Estimated by a model fitted to DFT

Compound, Case, Functional, Remark, Result
m-HfO2, nearest-neighbour configuration of K occupying one Hf site and an interstitial O atom, ML-HSE06, shallow levels aren't counted, transition level below conduction band (-3/-5) 2.55 eV
alpha-quartz SiO2, single Ga atom replacing Si adjacent to Sb at a site normally held by Si, estimated HSE06, -, binding energy with pair and constituents neutral 4.59 eV